Estimates for ideal, clean interfaces

formula	method	remark	work of separation [J/m²]
P42/mnm CoGa3(111) on P63/mmc Li3As(0001)	ML-predicted r2SCAN+rVV10	this method failed a lab check: work of separation	1
Pm-3n W(100)/Fd-3m Si(100) interface	ML-predicted r2SCAN+rVV10	this method failed a lab check: work of separation	4.4
P6₃/mmc MnAs(10-11)/P4/mmm TiAlN₂(001) [rock salt (100)] interface	ML-predicted r2SCAN+rVV10	-	1.8
I4/mmm Pa(101) on P6/mmm YCu5(11-21)	ML-predicted r2SCAN+rVV10	-	3.5
Na(110)/Ta₂Si(101) (CuAl2 structure) stack	ML-predicted r2SCAN+rVV10	this method has passed no lab check, and failed one on pairs that react	1.2
Im-3m W(110) on I-42d CuInTe2(110)	ML-predicted r2SCAN+rVV10	this method failed a lab check: work of separation	2.1
Fddd TiSi₂(001)/R-3c RhF₃(0001) interface	ML-predicted r2SCAN+rVV10	this method failed a lab check: work of separation	4.4
Fm-3m Cu(111)/P6₃/mmc Be(0001) interface	ML-predicted r2SCAN+rVV10	-	3.5